## Li2Sr2Mg2SiTe3 (Pm)
ML-r2SCAN results
optical dielectric constant calculated with r2SCAN: 6.96